Lu3Si5 deposited on 3C-SiC (110) by ML-DFT-r2SCAN → interface energy 1.78 J/m²